Surrogate-model predictions

With surrogate r2SCAN+rVV10, we obtain for TiAl(101) on a TiSi(001) substrate a work per unit area to separate the interface into two free surfaces of 3.06 J m-2.
Calculations on P63/mmc InSe(0001) on Fm-3m K2O(111) with surrogate r2SCAN+rVV10 yield a work per unit area to separate the interface into two free surfaces of 0.27 J m-2.
With surrogate r2SCAN+rVV10, we obtain for TbMg(110) on a Ca2GeO4(010) substrate (remark: this method failed a lab check: work of separation) a work per unit area to separate the interface into two free surfaces of 1.25 J m-2.
With surrogate r2SCAN+rVV10, we obtain for Mo2N(001) on a Cu2ZnGeTe4(001) substrate (remark: this method failed a lab check: work of separation) a work per unit area to separate the interface into two free surfaces of 2.04 J m-2.